Surrogate-model predictions

Q: What does ML-estimated r2SCAN+rVV10 give for hexagonal MoSe2 (0001) covered by tetragonal BaNb4O6 (001) (remark: this method failed a lab check: work of separation)?
A: The work of separation is 0.8 J/m².

Q: What does ML-estimated r2SCAN+rVV10 give for Sb(0001) on C(0001) (graphite structure) (remark: this method failed its lab check)?
A: The work of separation is 0.3 J/m².

Task: estimate the ML-estimated r2SCAN+rVV10 result for the Ag (001)/NaTaO3 (001) interface (remark: this method failed a lab check: a work of adhesion's change between two substrates).
Answer: work of separation 0.6 J/m²

Q: What does ML-estimated r2SCAN+rVV10 give for Pm-3m TaIr3(110) on Pm-3m Pd3Sn(111)?
A: The work of separation is 3.7 J/m².

Q: What does ML-estimated r2SCAN+rVV10 give for tetragonal CuAl2 (101) covered by tetragonal V3B2 (110)?
A: The work of separation is 4 J/m².

Task: estimate the ML-estimated r2SCAN+rVV10 result for rhombohedral Ba3Nb2O8 (01-12) covered by anti-ThCr2Si2-type Gd2BiO2 (103) (remark: this method failed a lab check: work of separation).
Answer: work of separation 1.1 J/m²

Task: estimate the ML-estimated r2SCAN+rVV10 result for P4/mmm MnGa(001) on Pm-3m SrHg(100).
Answer: work of separation 2.3 J/m²

Task: estimate the ML-estimated r2SCAN+rVV10 result for Pm-3m BaSnO3(110) on Pm-3m PbTiO3(110).
Answer: work of separation 3 J/m²

Task: estimate the ML-estimated r2SCAN+rVV10 result for Tl(0001) on TiSi2(010) (C54 structure) (remark: this method has passed no lab check, and failed one on pairs that react).
Answer: work of separation 1.2 J/m²

Task: estimate the ML-estimated r2SCAN+rVV10 result for tetragonal SnF4 (001) covered by tetragonal MoO2 (100) (remark: this method failed a lab check: work of separation).
Answer: work of separation 0.2 J/m²

Task: estimate the ML-estimated r2SCAN+rVV10 result for hexagonal LaZn5 (0001) covered by rhombohedral Y2C (0001).
Answer: work of separation 2.6 J/m²

Q: What does ML-estimated r2SCAN+rVV10 give for Fm-3m KCl(100) on Pnma SrIn2O4(001)?
A: The work of separation is 0.6 J/m².

Task: estimate the ML-estimated r2SCAN+rVV10 result for Pnnm RuP2(010) on R-3c TeO3(01-12).
Answer: work of separation 3.1 J/m²

Task: estimate the ML-estimated r2SCAN+rVV10 result for the Be (0001)/polar orthorhombic hafnia-structured HfO2 (100) interface (remark: this method failed a lab check: a work of adhesion's change between two substrates).
Answer: work of separation 1.2 J/m²

Q: What does ML-estimated r2SCAN+rVV10 give for cubic PbTe (100) covered by tetragonal W2B (101) (remark: this method failed a lab check: work of separation)?
A: The work of separation is 2 J/m².

Task: estimate the ML-estimated r2SCAN+rVV10 result for tetragonal AgGaS2 (103) covered by hexagonal SrAg5 (0001) (remark: this method failed a lab check: work of separation).
Answer: work of separation 1.5 J/m²

Task: estimate the ML-estimated r2SCAN+rVV10 result for cubic AgBr (100) covered by L21 Co2FeAl (100) (remark: this method failed a lab check: work of separation).
Answer: work of separation 1.5 J/m²

Q: What does ML-estimated r2SCAN+rVV10 give for cubic LaMg (110) covered by fcc Al (111)?
A: The work of separation is 2.1 J/m².

Task: estimate the ML-estimated r2SCAN+rVV10 result for cubic BaSnO3 (110) covered by orthorhombic SiSe2 (010).
Answer: work of separation 0.3 J/m²

Task: estimate the ML-estimated r2SCAN+rVV10 result for Pnma ZrGe(001) on R-3c Ni3C(01-12).
Answer: work of separation 3.5 J/m²

Task: estimate the ML-estimated r2SCAN+rVV10 result for hexagonal VP (10-10) covered by α-V3S (110).
Answer: work of separation 2.9 J/m²

Q: What does ML-estimated r2SCAN+rVV10 give for P63/mmc PtSb(10-10) on Cmc21 BaZnF4(010) (remark: this method failed a lab check: work of separation)?
A: The work of separation is 0.3 J/m².

Q: What does ML-estimated r2SCAN+rVV10 give for Pnma CoB(001) on Fm-3m YB12(111)?
A: The work of separation is 5.3 J/m².

Task: estimate the ML-estimated r2SCAN+rVV10 result for rhombohedral RbPrSe2 (0001) covered by orthorhombic V2B3 (010) (remark: this method failed a lab check: work of separation).
Answer: work of separation 0.4 J/m²

Q: What does ML-estimated r2SCAN+rVV10 give for hexagonal Ti2AlC (0001) covered by CsCl-type NdHg (100)?
A: The work of separation is 3.1 J/m².

Q: What does ML-estimated r2SCAN+rVV10 give for Fm-3m Ar(110) on P63mc GaN(11-20)?
A: The work of separation is 0.2 J/m².

Q: What does ML-estimated r2SCAN+rVV10 give for tetragonal Hf3Ge2 (100) covered by tetragonal Nb5Si3 (110)?
A: The work of separation is 4.1 J/m².

Q: What does ML-estimated r2SCAN+rVV10 give for I4/mmm SrGa4(112) on Pm-3m HoHg(110)?
A: The work of separation is 1.8 J/m².

Task: estimate the ML-estimated r2SCAN+rVV10 result for rhombohedral SbI3 (0001) covered by anti-ThCr2Si2-type Gd2BiO2 (001) (remark: this method failed a lab check: work of separation).
Answer: work of separation 1.9 J/m²

Task: estimate the ML-estimated r2SCAN+rVV10 result for the Au (001)/corundum-structured Al2O3 (01−12) interface (remark: this method failed a lab check: a work of adhesion's change between two substrates).
Answer: work of separation 0.9 J/m²

Task: estimate the ML-estimated r2SCAN+rVV10 result for tetragonal RuIn3 (101) covered by monoclinic HfO2 (10-1).
Answer: work of separation 1.3 J/m²

Q: What does ML-estimated r2SCAN+rVV10 give for orthorhombic RuGa2 (001) covered by β-Mo2N (101) (remark: this method failed a lab check: work of separation)?
A: The work of separation is 3.9 J/m².